## RuIr<sub>3</sub>La<sub>4</sub> (P4/mmm, #123)
ML-DFT-r2SCAN results
shear modulus: 28.1 GPa

## β-(Al<sub>0.125</sub>Ga<sub>0.875</sub>)<sub>2</sub>O<sub>3</sub>/β-Al<sub>0.25</sub>In<sub>0.5</sub>Ga<sub>1.25</sub>O<sub>3</sub> heterojunction, (010) orientation, at the in-plane lattice constant of β-AlIn<sub>0.25</sub>Ga<sub>0.75</sub>O<sub>3</sub>
an ML model of a dielectric-dependent hybrid+SOC results
remark: this method failed a lab check
electron barrier from the first layer into the second: -0.58 eV

## monoclinic BiGaIr2Se6 (P21/m, No. 11), V_Ga defect
ML-DD-RSH-CAM results
remark: further charges may be stable
transition level above valence band (0/-1): 0.14 eV

## P6/mmm HfB<sub>2</sub> (11-20) contact to P2<sub>1</sub>2<sub>1</sub>2<sub>1</sub> BaSiO<sub>3</sub> (001)
ML-r²SCAN+rVV10 with HSE06 band edges results
remark: this method failed a lab check
electron barrier: 1.47 eV